ML-r²SCAN predicts that Al6 Ba1 O12 Se1 Sr3 (No. 1) (300 K) has a lattice thermal conductivity at a crystallite size of 100 nm of 1.38 W m⁻¹ K⁻¹. ML-r2SCAN+U predicts that nickel disulfide (NiS2) (No. 15) (300 K) has a lattice thermal conductivity at a crystallite size of 100 nm of 11.1 W m⁻¹ K⁻¹. ML-r²SCAN gives Au2 Ba1 S4 (No. 88) (300 K) a lattice thermal conductivity at a crystallite size of 100 nm of 3.35 W m⁻¹ K⁻¹. ML-r²SCAN gives H16 K9 Mg2 Rb3 (No. 2) (300 K) a lattice thermal conductivity at a crystallite size of 100 nm of 1.01 W m⁻¹ K⁻¹. ML-r²SCAN gives O2 Te1 Zn3 (No. 9) (300 K) a lattice thermal conductivity at a crystallite size of 100 nm of 4.4 W m⁻¹ K⁻¹. ML-r²SCAN predicts that As1 Hf1 Rb1 Se1 (No. 146) (300 K) has a lattice thermal conductivity at a crystallite size of 100 nm of 1.83 W m⁻¹ K⁻¹. ML-r2SCAN+U predicts that Cu1 O5 V1 Y1 (No. 62) (300 K) has a lattice thermal conductivity at a crystallite size of 100 nm of 2.76 W m⁻¹ K⁻¹. ML-r2SCAN+U gives Bi2Pd3O8 (C2/m) (at 300 K) a lattice thermal conductivity at a crystallite size of 100 nm of 3.83 W m⁻¹ K⁻¹.